Estimated by a model fitted to DFT

2H-tungsten(IV) sulfide [P63/mmc], B–vacancy defect pair (B_W–V_S)
functional: ML-predicted DFT-HSE06
remark: shallow levels aren't counted
transition level above valence band (0/-2): 0.67 eV

beta-trisilicon tetranitride [P63/m], P–Re defect pair (P_Si–Re_Si)
functional: estimated DFT-HSE06
remark: shallow levels aren't counted
transition level above valence band (+2/+1): 2.1 eV